Machine-learning estimates, not calculations

crystal; method; work of interfacial separation [J m-2]
tetragonal BaO2(001) grown on rhombohedral CuGaO2(01-12); ML-predicted r2SCAN+rVV10; 0.55